Estimated by a model fitted to DFT

ML-estimated HSE06 predicts that the Lu_Hf-O_i pair in m-HfO2 (remark: shallow levels aren't counted) has a E_C − ε(0/-1) of 4.47 eV.
ML-predicted HSE06 gives P substituting for La adjacent to Na at an interstitial site in A-type La2O3 (remark: shallow levels aren't counted) a -2/-3 level below the conduction band minimum of 0.47 eV.
estimated HSE06 gives the C_Si substitutional defect and Ag on the Si sublattice side by side in β-Si3N4 (remark: shallow levels aren't counted) a CBM-referenced depth of ε(-3/-5) of 0.52 eV.